Surrogate-model predictions for known or invented materials:

Task: estimate the ML-r²SCAN+rVV10 result for Cs$_{2}$MgZrSe$_{2}$O$_{2}$ (P2$_{1}$/c).
Answer: shear modulus 10 GPa

Q: What does ML-DFT (r2SCAN) give for the (001) face of MgCuAl$_{2}$ (Cmcm)?
A: The work function is 4.2 eV.